Estimated by a model fitted to DFT

film of C2/m Ni3Sn4(001) on R-3m LiCoO2(10-14) | surrogate r2SCAN+rVV10 (remark: this method failed a lab check: work of separation) | interface separation energy: 1.41 J m-2
film of I4/mmm Na2HgO2(110) on P21/c La2SiO5(010) | surrogate r2SCAN+rVV10 | interface separation energy: 0.96 J m-2
film of P6/mmm YB2(10-10) on Cccm SrGa2Te4(010) | surrogate r2SCAN+rVV10 (remark: this method failed a lab check: work of separation) | interface separation energy: 1.37 J m-2
film of P63/mmc Ti2GaC(0001) on Pm-3m NbRh3(100) | surrogate r2SCAN+rVV10 | interface separation energy: 5.7 J m-2
film of Im-3m Li(110) on I-42d AgAlS2(101) | surrogate r2SCAN+rVV10 (remark: this method failed a lab check: work of separation) | interface separation energy: 1.49 J m-2
P6/mmm HfB2(10-11) on P-4m2 Ga2AsP(112) [zincblende (110)] | surrogate r2SCAN+rVV10 (remark: this method failed a lab check: work of separation) | interface separation energy: 1.81 J m-2
film of Pm-3m VRh3(111) on P63/mmc MoS2(0001) | surrogate r2SCAN+rVV10 (remark: this method failed a lab check: work of separation) | interface separation energy: 1.78 J m-2
film of P63/mmc Ru(10-10) on Cmcm AgCuS(010) | surrogate r2SCAN+rVV10 (remark: this method failed a lab check: work of separation) | interface separation energy: 2.85 J m-2
P6/mmm YGa2(0001) on P63mc ZnO(0001)A | surrogate r2SCAN+rVV10 (remark: this method failed a lab check: work of separation) | interface separation energy: 4.36 J m-2
film of Pbcn FeAl3Si2(100) on I4/m Ti5Te4(110) | surrogate r2SCAN+rVV10 | interface separation energy: 0.93 J m-2
Ir(001) in contact with C(111) (diamond type) | surrogate r2SCAN+rVV10 (remark: this method failed its lab check) | work of interfacial separation per unit area: 2.86 J m-2
Pnma YFeO3(001) on Pnma GeSe(001) | surrogate r2SCAN+rVV10 | interface separation energy: 0.73 J m-2
P-31m Ta2N(10-10) on Pm-3m CoGa(110) | surrogate r2SCAN+rVV10 | interface separation energy: 3.43 J m-2
P63/mmc WSe2(0001) on P2/c InNbO4(010) | surrogate r2SCAN+rVV10 | interface separation energy: 0.37 J m-2
Pm-3m ErMg(111) on I4/mmm SrGa4(112) | surrogate r2SCAN+rVV10 | interface separation energy: 2.16 J m-2
Fm-3m RbBr(110) on I-42d ZnCN2(110) | surrogate r2SCAN+rVV10 | interface separation energy: 0.38 J m-2